# Approximate values from a learned model for known or invented materials (not simulated directly)

| Compound | Space group | Theory | G [GPa] |
|---|---|---|---|
| Hf₂ScYSrN₅ | P6₃mc | ML-r²SCAN | 137 |